ML estimates for materials that may not exist.

1. NiCu3 (I4/mmm): ML-r²SCAN ω_p,max 6.2 eV
2. monoclinic potassium sodium chromium sulfide (KNaCr₄S₈) (Pm): ML-r²SCAN ω_p,max 1.5 eV
3. orthorhombic scandium barium carbide (Sc₂BaC) (Cmcm): ML-r²SCAN ω_p,max 2.4 eV
4. monoclinic intermetallic Sr₃Cr₂Al₂ (C2/m): ML-r²SCAN ω_p,max 2.7 eV
5. tetragonal Mg₂Zr₅In₁₂Ga₃Cu₄Ir₃ (I-4): ML-r²SCAN ω_p,max 2.9 eV
6. La6Al3Cu4Ge9Au8 (Cm): ML-r²SCAN ω_p,max 3.7 eV
7. monoclinic intermetallic La₄Ag₂RhAu (C2/m): ML-r2SCAN+rVV10 ω_p,max 3.5 eV
8. orthorhombic intermetallic In₂Co₃V₃ (Immm): ML-r²SCAN ω_p,max 3.1 eV
9. tetragonal calcium palladium aluminum germanide (CaPdAlGe₂) (I-4m2): ML-r²SCAN ω_p,max 4.6 eV
10. NdCo2Cu4 (Pnma): ML-r²SCAN ω_p,max 3.2 eV
11. monoclinic intermetallic SrAu₄Al₃ (C2/m): ML-r²SCAN ω_p,max 5.5 eV
12. La22Mg2Sn8Pt3Rh18 (Cm): ML-r²SCAN ω_p,max 2.3 eV
13. orthorhombic intermetallic MgZrSnAl (Pmmm): ML-r²SCAN ω_p,max 5.6 eV
14. tetragonal TeIrScGaSn (P4/nmm): ML-r²SCAN ω_p,max 4.6 eV
15. tetragonal intermetallic ScTa₄Ru₅ (P4/mmm): ML-r²SCAN ω_p,max 4.7 eV
16. tetragonal intermetallic Pd₉GaRh₂ (P4/mmm): ML-r²SCAN ω_p,max 4.5 eV
17. Hf3La2NbN6 (C2/m): ML-r²SCAN ω_p,max 4.3 eV
18. monoclinic intermetallic Ca₅Cu₂ (C2/c): ML-r²SCAN ω_p,max 3.2 eV
19. Y4ZnCuSn4 (P63/mmc): ML-r²SCAN ω_p,max 2.7 eV
20. tetragonal intermetallic LaCo₂Al₉ (I4₁/amd): ML-r²SCAN ω_p,max 2.8 eV
21. Sc2TiC3 (Pbam): ML-r²SCAN ω_p,max 3.6 eV
22. V6Ga2Al (P3m1): ML-r²SCAN ω_p,max 2.2 eV
23. tetragonal intermetallic NbFe₄Mo₅ (P4/mmm): ML-r²SCAN ω_p,max 5.3 eV
24. tetragonal intermetallic CuNbIr₂ (I4/mmm): ML-r²SCAN ω_p,max 6.7 eV